Machine-learning estimates, not calculations

{"compound": "film of HfC (100) on NbAs (103)", "method": "ML-predicted r2SCAN+rVV10", "work of separation [J/m²]": 1.55}
{"compound": "film of TbZn (111) on Li2O (111)", "method": "ML-predicted r2SCAN+rVV10", "remark": "this method failed a lab check: work of separation", "work of separation [J/m²]": 0.85}
{"compound": "film of V3B2 (201) on Co2FeSi (110)", "method": "ML-predicted r2SCAN+rVV10", "work of separation [J/m²]": 5.38}
{"compound": "R-3m Bi(0001) on Fm-3m NbN(100)", "method": "ML-predicted r2SCAN+rVV10", "work of separation [J/m²]": 0.81}
{"compound": "film of MgPd (110) on KAuO2 (010)", "method": "ML-predicted r2SCAN+rVV10", "remark": "this method failed a lab check: work of separation", "work of separation [J/m²]": 0.23}
{"compound": "film of Y2C3 (100) on CoAsS (100)", "method": "ML-predicted r2SCAN+rVV10", "remark": "this method failed a lab check: work of separation", "work of separation [J/m²]": 2.26}
{"compound": "film of monoclinic Al2O3 (100) on RbPrSe2 (0001)", "method": "ML-predicted r2SCAN+rVV10", "work of separation [J/m²]": 0.23}
{"compound": "P4/mmm BaNb4O6(001) on Cmcm LaRh(010)", "method": "ML-predicted r2SCAN+rVV10", "work of separation [J/m²]": 1.51}
{"compound": "film of YZn (100) on Nb4N5 (001)", "method": "ML-predicted r2SCAN+rVV10", "work of separation [J/m²]": 3.36}
{"compound": "film of ThNi2 (10-11) on Pd3Te2 (010)", "method": "ML-predicted r2SCAN+rVV10", "work of separation [J/m²]": 2.67}
{"compound": "Ni (111) coating on Sc-terminated ScB2 (11−21)", "method": "ML-predicted r2SCAN+rVV10", "remark": "this method has passed no lab check, and failed one on pairs that react", "work of separation [J/m²]": 3.1}
{"compound": "film of As (0001) on LaAsTe (001)", "method": "ML-predicted r2SCAN+rVV10", "remark": "this method failed a lab check: work of separation", "work of separation [J/m²]": 0.47}
{"compound": "film of Ho2O3 (110) on Dy2O3 (110)", "method": "ML-predicted r2SCAN+rVV10", "work of separation [J/m²]": 2.78}
{"compound": "film of Zr5Te4 (100) on monoclinic MoO2 (100)", "method": "ML-predicted r2SCAN+rVV10", "work of separation [J/m²]": 0.87}
{"compound": "P6/mmm LaGa2(10-12) on Im-3m Li(110)", "method": "ML-predicted r2SCAN+rVV10", "work of separation [J/m²]": 1.74}
{"compound": "film of LaN (100) on GeSe (001)", "method": "ML-predicted r2SCAN+rVV10", "work of separation [J/m²]": 1.2}
{"compound": "film of Ni2Ge (100) on IrGe (011)", "method": "ML-predicted r2SCAN+rVV10", "work of separation [J/m²]": 2.49}
{"compound": "film of Ir3Si4 (100) on Au (111)", "method": "ML-predicted r2SCAN+rVV10", "work of separation [J/m²]": 2.35}
{"compound": "film of SrRuO3 (010) on K2Se3 (010)", "method": "ML-predicted r2SCAN+rVV10", "remark": "this method failed a lab check: work of separation", "work of separation [J/m²]": 1.28}
{"compound": "film of Y2BiO2 (001) on Ca2Ta2O7 (100)", "method": "ML-predicted r2SCAN+rVV10", "remark": "this method failed a lab check: work of separation", "work of separation [J/m²]": 1.81}
{"compound": "Pm-3m TiIr3(100) on I41/amd Mo2N(001)", "method": "ML-predicted r2SCAN+rVV10", "work of separation [J/m²]": 4.44}
{"compound": "film of YP (100) on BaPd (010)", "method": "ML-predicted r2SCAN+rVV10", "work of separation [J/m²]": 0.76}
{"compound": "Pb(111) on YSi(111) (CrB structure)", "method": "ML-predicted r2SCAN+rVV10", "remark": "this method has passed no lab check, and failed one on pairs that react", "work of separation [J/m²]": 1.17}
{"compound": "P-3m1 Er2O2Se(0001) on P-3m1 Ho2O2Se(01-11)", "method": "ML-predicted r2SCAN+rVV10", "work of separation [J/m²]": 1}